Calculated results with some random noise added

Task: estimate the approximate HSE06 hybrid DFT result for Zr on Hf's site next to a vacancy of Hf in monoclinic HfO2 in P21/c (remark: the host may rearrange around Zr_Hf–v_Hf(0); the host may rearrange around v_Hf(0)).
Answer: binding energy (positive if they attract) (Zr_Hf(0) + v_Hf(0) → Zr_Hf–v_Hf(0)) -0.01 eV

Task: estimate the approximate HSE06 hybrid DFT result for a nitrogen-for-oxygen substitution adjacent to a carbon-for-oxygen substitution in alpha-Al2O3 in R-3c.
Answer: binding energy (positive if they attract) (C_O(0) + N_O(0) → C_O–N_O(0)) 2.14 eV

Task: estimate the approximate HSE06 hybrid DFT result for a strontium-for-hafnium substitution adjacent to an aluminum-for-hafnium substitution in HfZrO4 in Pc (atomically ordered alloy) (remark: the host may rearrange around Al_Hf–Sr_Hf(-1)).
Answer: transition level above valence band (-1/-3) 1.48 eV

Q: What does approximate HSE06 hybrid DFT give for Be on Si's site next to Ti on Si's site in 4H-SiC in P63mc?
A: The binding energy (positive if they attract) (Be_Si(-2) + Ti_Si(0) → Be_Si–Ti_Si(-2)) is 0.22 eV.

Q: What does approximate HSE06 hybrid DFT give for C on O's site next to Y on Zr's site in monoclinic ZrO2 in P21/c?
A: The binding energy (positive if they attract) (C_O(+1) + Y_Zr(-1) → C_O–Y_Zr(0)) is 0.28 eV.

Task: estimate the approximate HSE06 hybrid DFT result for Bi on Si's site next to Se on Si's site in diamond cubic Si in Fd-3m.
Answer: binding energy (positive if they attract) (Bi_Si(+1) + Se_Si(0) → Bi_Si–Se_Si(+1)) 0.99 eV

Task: estimate the approximate r2SCAN meta-GGA result for gallium-vacancy-assisted migration of gallium-site iron in GaSb in F-43m (zinc-blende, 3- charge state, unpaired electrons: 5).
Answer: migration barrier (in all three dimensions) 2.26 eV

Q: What does approximate HSE06 hybrid DFT give for a zinc-for-gallium substitution adjacent to a beryllium-for-gallium substitution in beta-Ga2O3 in C2/m?
A: The binding energy (positive if they attract) (Be_Ga(0) + Zn_Ga(0) → Be_Ga–Zn_Ga(0)) is 0.57 eV.

Q: What does approximate HSE06 hybrid DFT give for Hf on Si's site next to a vacancy of Si in α-quartz SiO2 in P3221 (remark: a lower state of Hf_Si–v_Si(+1) may be missing; Hf_Si–v_Si can rearrange into a lower defect)?
A: The binding energy (positive if they attract) (Hf_Si(0) + v_Si(0) + h⁺ → Hf_Si–v_Si(+1)) is 3.4 eV.

Q: What does approximate HSE06 hybrid DFT give for a germanium-for-gallium substitution adjacent to a calcium-for-gallium substitution in wurtzite GaN in P6_3mc?
A: The binding energy (positive if they attract) (between neutral defects) is 3.22 eV.

Task: estimate the approximate HSE06 hybrid DFT result for a vacancy on the selenium sublattice adjacent to a chlorine-for-selenium substitution in zincblende ZnSe in F-43m (remark: the host may rearrange around Cl_Se–v_Se(0)).
Answer: binding energy (positive if they attract) (between neutral defects) 1.45 eV